ZnRb4P2 has an ML-estimated volume per atom of 38.3 Å³/atom.